# A fitted model's guesses for known or invented materials

[ML-r²SCAN+rVV10] gallium triiodide (GaI3) (space group Pm): estimated band gap = 2.18 eV
[ML-r²SCAN with HSE06 band edges] lanthanum niobate (LaNbO4) (space group C2/c), Nb-site Cu, Δμ at the growth limit of lowest defect ΔHf (remark: further charges may be stable): formation energy with Fermi level in mid gap = 0.88 eV